Machine-learning estimates for materials that may not exist (not first-principles results)

Q: What does ML-r2SCAN with hybrid band edges give for a-Nb0.7Si0.3O1.71N0.43/Si (remark: a learned potential made the glass; this method failed a lab check)?
A: The conduction band offset Ec(Nb0.7Si0.3O1.71N0.43) − Ec(Si) is 0.19 eV.

Task: estimate the ML-r2SCAN with hybrid band edges result for a-La0.6Sc0.4O1.5/GaN (remark: a learned potential made the glass; this method failed a lab check).
Answer: conduction band offset Ec(La0.6Sc0.4O1.5) − Ec(GaN) 1.73 eV

Task: estimate the ML-r2SCAN with hybrid band edges result for amorphous Mg0.9Ge0.1O1.1 on 4H-SiC (remark: a learned potential made the glass; this method failed a lab check).
Answer: conduction band offset Ec(Mg0.9Ge0.1O1.1) − Ec(4H-SiC) -0.17 eV

Q: What does ML-r2SCAN with hybrid band edges give for a-Al2Ru2O7/GaN (remark: a learned potential made the glass; this method failed a lab check)?
A: The conduction band offset Ec(Al2Ru2O7) − Ec(GaN) is 0.93 eV.

Task: estimate the ML-r2SCAN with hybrid band edges result for amorphous Nb0.7Ga0.3O2.2 on GaN (remark: a learned potential made the glass; this method failed a lab check).
Answer: conduction band offset Ec(Nb0.7Ga0.3O2.2) − Ec(GaN) 1.03 eV

Q: What does ML-r2SCAN with hybrid band edges give for a-Er0.9Al0.1O1.09N0.27/GaN (remark: a learned potential made the glass; this method failed a lab check; 4f levels left out)?
A: The conduction band offset Ec(Er0.9Al0.1O1.09N0.27) − Ec(GaN) is 1.17 eV.

Q: What does ML-r2SCAN with hybrid band edges give for a-Al0.5Ti0.5O1.5N0.17/4H-SiC (remark: a learned potential made the glass; this method failed a lab check)?
A: The conduction band offset Ec(Al0.5Ti0.5O1.5N0.17) − Ec(4H-SiC) is -0.22 eV.

Q: What does ML-r2SCAN with hybrid band edges give for a-La0.9Pr0.1O1.5/GaN (remark: a learned potential made the glass; this method failed a lab check; 4f levels left out)?
A: The conduction band offset Ec(La0.9Pr0.1O1.5) − Ec(GaN) is 1.65 eV.

Task: estimate the ML-r2SCAN with hybrid band edges result for a-Nb0.9Ba0.1O1.43N0.61/GaN (remark: a learned potential made the glass; this method failed a lab check).
Answer: conduction band offset Ec(Nb0.9Ba0.1O1.43N0.61) − Ec(GaN) 0.35 eV

Q: What does ML-r2SCAN with hybrid band edges give for amorphous Ti0.9Zr0.1O2 on 4H-SiC (remark: a learned potential made the glass; this method failed a lab check)?
A: The conduction band offset Ec(Ti0.9Zr0.1O2) − Ec(4H-SiC) is -0.40 eV.

Q: What does ML-r2SCAN with hybrid band edges give for a-Nb0.8Ti0.2O1.46N0.63/GaN (remark: a learned potential made the glass; this method failed a lab check)?
A: The conduction band offset Ec(Nb0.8Ti0.2O1.46N0.63) − Ec(GaN) is 0.16 eV.

Task: estimate the ML-r2SCAN with hybrid band edges result for amorphous Mg0.8Sc0.2O0.94N0.1 on 4H-SiC (remark: a learned potential made the glass; this method failed a lab check).
Answer: conduction band offset Ec(Mg0.8Sc0.2O0.94N0.1) − Ec(4H-SiC) -0.20 eV